Estimates, from a fitted model

# ML-estimated fundamental gap [eV]; ML-estimated thermal conductivity [W/(m K)]; ML-estimated formation enthalpy [eV/atom]
TlLa7Se12 is 1.7 0.83 -2.08
Ba0.8Pd0.2O (space group Fm-3m) is 2.2 1.63 -2.49
EuMg2N2 (space group P-3m1) is 1.5 8.8 -1.05
Mg0.25Ca0.75V2O4 is 1.1 5.0 -2.81
KLa0.9Nd0.1GeS4 (space group P212121) is 3.3 1.02 -1.51
Ag2In2SiS6 is 2.4 0.72 -0.63
Lu0.84Er0.16VO4 (space group I41/amd) is 3.7 6.8 -3.15
CH6BCl4N3 is 5.1 1.33 -0.56
V2Bi2K2Se9 is 0.9 0.58 -0.72
Sb10O24Te3 is 3.5 2.02 -1.40
CaAl2O7P2 is 6.6 2.86 -3.06
In2ZnLu3Cs3S10 is 3.1 0.87 -1.65
BiCsSO is 2.0 0.71 -1.16
Nb3I2Cu2Br8 is 1.0 0.92 -0.89
HfSe0.44S1.56 is 1.7 5.7 -1.72
GdSiPO6 (space group Pnma) is 7.4 4.05 -3.24
Cs0.9Rb2.1Cr2I9 is 1.4 0.407 -1.05
CuHgS0.8Se0.2Br is 1.7 0.55 -0.41
Sr3.2Ca0.8Br6O (space group P63mc) is 5.8 0.63 -2.61
Na0.3Li0.7YSe2 is 2.9 2.03 -1.92
Tm0.44Eu0.56VO4 is 3.2 4.66 -3.13
Hg3PSe4Br is 2.3 0.395 -0.29
LiTa4InS2O16 is 4.0 2.04 -2.40
TbFeEu2O6 is 2.4 3.63 -3.16
YLa2Sr6P7O28 is 7.3 1.76 -3.31
Rb1.86N0.14H0.48SeCl6 is 2.7 0.56 -1.14
K3La(PO4)2 is 7.6 1.71 -2.94
Al0.98Ga2Sb3B0.02 (space group I-4m2) is 1.0 11.0 -0.23
Hg3I2S2Cl8 is 3.0 0.489 -0.49
PtBiCuSe3 is 0.55 0.84 -0.36
Tb0.94Er0.06H3O3 is 5.5 2.90 -2.12
CaCsAsS4 is 2.8 1.12 -1.16